# Predictions of a model fitted to DFT for possibly hypothetical materials (not first-principles results)

| Formula | Symmetry | System | Method | Remark | Result |
|---|---|---|---|---|---|
| KH3Se2O6 | Pbcn | - | ML-r²SCAN+rVV10 shifted to the HSE06 gap | - | birefringence Δn at 589 nm 0.101 |
| orthorhombic Sc4Co3Rh | No. 47 | - | ML-r²SCAN | - | reflectance at 633 nm 47.5 % |
| SiLaBOx glass (Si:La:B = 37:34:29) | - | - | ML-r²SCAN+rVV10 | a learned potential made the glass | average cation coordination number 4.92 |
| orthorhombic calcium magnesium dioxide | No. 63 | - | ML-r²SCAN shifted to the HSE06 gap | - | energy at which direct absorption first reaches 10 per micrometre 6.14 eV |
| monoclinic Pt2CuZn6 | No. 12 | - | ML-r²SCAN | - | universal elastic anisotropy (A_U) 2.49 |
| monoclinic BaAlCuBi6S12 | No. 5 | - | ML-r²SCAN+rVV10 shifted to the HSE06 gap | - | direct optical absorption coefficient α at λ = 589 nm 3.4 per μm |
| monoclinic C4H6FO6Dy | No. 12 | - | ML-r²SCAN+rVV10 | 4f levels left out | predicted direct band gap deformation potential ∂E_g,dir/∂ln V 1.48 eV |
| rhombohedral La8As3Te4S | No. 166 | - | ML-r²SCAN+rVV10 | - | spectral extent of optical hyperbolicity 0.009 eV |
| tetragonal BaMnMgSn2 | No. 119 | - | ML-r²SCAN | - | predicted SOC-corrected band gap 0.00 eV |
| orthorhombic Ti6Co2B7P7 | No. 25 | - | ML-r²SCAN | - | absorptance averaged over the solar spectrum in the opaque limit 45.8 % |
| trigonal Sr2H2Se | No. 164 | - | ML-r²SCAN+rVV10 | - | electron eff. mass (ab plane) 0.55 mₑ |
| monoclinic Au2Rh2Sn3 | No. 12 | - | ML-r²SCAN | - | ρ 11.7 g/cm³ |
| rhombohedral Li8PtO6 | No. 148 | - | ML-r²SCAN | - | vibrational contribution to the free energy at 50 K 77.9 meV atom⁻¹ |
| rhombohedral NiSe2VO6 | No. 146 | - | ML-r²SCAN+U shifted to the HSE06 gap | - | constringence 20.3 |
| hexagonal BaSn3O4 | No. 190 | - | ML-r²SCAN | - | electron effective mass along c 0.49 mₑ |
| cubic Sr6La2CuNi3Ru4 | No. 225 | - | ML-r²SCAN | - | reflectance at 450 nm 51.8 % |
| orthorhombic LaZr2Sc24PtN22 | No. 25 | - | ML-r²SCAN | - | resistivity–mean free path product (ρλ) 27.8 ×10⁻¹⁶ Ω m² |
| tetragonal HfPt6Cu | No. 123 | - | ML-r²SCAN | - | Im ε_inter at ħω = 3 eV 18.4 |
| Cu2O(110) [Pn-3m] with a RbH(110) [Fm-3m] overlayer | - | - | ML-r²SCAN+rVV10 with HSE06 band edges | - | conduction-band offset (film minus the substrate) 0.78 eV |
| tetragonal N2Ir | No. 139 | - | ML-r²SCAN | - | vibrational contribution to the free energy at 600 K 0 meV atom⁻¹ |
| monoclinic Ni3CoSe8 | No. 12 | - | ML-r²SCAN+rVV10 | - | ω_p,min 2.64 eV |
| hexagonal Hf5Sn3P | No. 193 | - | ML-r²SCAN | - | resistivity–mean free path product (ρλ) 27.0 ×10⁻¹⁶ Ω m² |
| rhombohedral hafnium chloronitride | No. 166 | at 300 kelvin | ML-r²SCAN+rVV10 | - | median heat-carrier MFP 50 nm |
| tetragonal BNbVO6 | No. 82 | - | ML-r²SCAN+U | - | ∂E_g/∂p -6 meV/GPa |
| triclinic Fe5Ru2O12 | No. 2 | - | ML-r²SCAN | - | maximum local moment m_max 3.62 μ_B |
| TiIn6Cu | P4/mmm | - | ML-r²SCAN | - | reflectance at 450 nm 69.4 % |
| CaCu3Al2 | Cmcm | - | ML-r²SCAN | - | modulus of hydrostatic compression 84 GPa |
| Sr4P2O(110) [I4/mmm] grown on SrF2(110) [Fm-3m] | - | - | ML-r²SCAN+rVV10 | - | shortest distance across the interface 2.44 Å |
| hexagonal Ti17Al17Pd | No. 189 | - | ML-r²SCAN | - | g(E_F) 0.660 per eV per atom |
| WSe2(0001) [P63/mmc] grown on ZnF2(110) [P42/mnm] | - | - | ML-r²SCAN+rVV10 | - | interfacial dipole energy -0.23 eV |
| tetragonal La2Au4Sn3As | No. 115 | - | ML-r²SCAN | - | ω_p,min 2.68 eV |
| trigonal Rb3Ag2CoF9 | No. 164 | - | ML-r²SCAN+U | - | rms band velocity at the Fermi level 1.90 ×10⁵ m/s |